Approximate values: calculated results with some random noise added.

System: a Σ11(332) grain boundary in iridium with chlorine replacing the host atoms at the most spacious and most crowded sites; functional: approximate r²SCAN (VASP, on a learned potential's structure, cutoff ev: 450, mesh ang: 32); grain boundary segregation energy per defect: about -2.56 eV.
For the trap depth E$_{c}$ − E$_{t}$ (-3/-1) of a B atom occupying a Be lattice site in wurtzite BeO (P6$_{3}$mc), approximate HSE06 yields 1.32 eV.
This section concerns a Ga atom occupying a Mg lattice site paired with a N atom occupying an O lattice site in rock-salt MgO (remark: Ga_Mg–N_O(+4) may not be converged), whose trap level E$_{t}$ − E$_{v}$ (+2/+4) in approximate r2SCAN is -0.87 eV.
In this work, the barrier to migration in the [0 0 1] direction for $\mathrm{K_{i}}$ diffusion in rutile GeO$_{2}$ (singly positive) at the approximate r2SCAN level is about 0.38 eV.
For reference, the approximate dielectric-dependent hybrid + spin-orbit coupling CBO (La$_{0.5}$Y$_{0.5}$ScO$_{3}$ relative to Sr$_{0.5}$Pb$_{0.5}$SnO$_{3}$) for Sr0.5Pb0.5SnO3/La0.5Y0.5ScO3 on KTaO3(001) (remark: this method failed a lab check: barrier for electrons) is 2.4 eV.
The approximate r2SCAN number for the binding energy E$_{b}$ for $\mathrm{Na_{Ca}}$′ + $\mathrm{F_{i}}$′ → ($\mathrm{Na_{Ca}}$–$\mathrm{F_{i}}$)′′ (energy cost of separating the pair) of a Na atom occupying a Ca lattice site paired with a F interstitial in fluorite CaF$_{2}$ is about -0.2 eV.
Approximate HSE06 predicts the trap depth E$_{c}$ − E$_{t}$ (-2/-1) for a N atom occupying a Se lattice site paired with a N atom occupying a Se lattice site in 2H-WSe$_{2}$ (P6$_{3}$/mmc) (remark: N_Se–N_Se(-1) has its parts in two layers; N_Se–N_Se(-2) has its parts in two layers) to be 0.84 eV.
The VBO (Mg(OH)$_{2}$ relative to SnO) obtained with approximate r²SCAN+rVV10 with HSE06 band edges for a SnO/Mg(OH)$_{2}$ van der Waals heterostructure (remark: this method failed a lab check: barrier for holes) is about 0.18 eV.
In the approximate r2SCAN description of a Σ5 (100) twist boundary in copper with oxygen occupying interstice 2 and sulfur replacing the host atom at the compressed site, the grain boundary segregation energy per defect is -0.27 eV.
